NaGaTe2 in I-42d, interstitial sodium diffusion, ion charge: 1, path: the easiest | ML-HSE06 on a learned potential's paths | activation energy for migration 0.08 eV
NaNdTe2 in R-3m, F on Te's site | an ML model of the study of a defect (r2SCAN, against HSE06's band edges, with one trapped carrier's self-interaction removed) (remark: further charges may be stable) | defect formation energy (DFE) with EF at the center of the band gap, under defect-favoring growth conditions 0.46 eV
C9H13Cl2N3O4PtS in P-1 | ML-r2SCAN+rVV10 | ΔEf -0.35 eV per atom
AlAs0.375Sb0.625/Zn0.1875Mg0.8125S on Hg0.5Zn0.5S(110) | ML-HSE06 + SOC (remark: this method failed a lab check) | conduction band offset ΔEc (positive if lower in AlAs0.375Sb0.625) 0.35 eV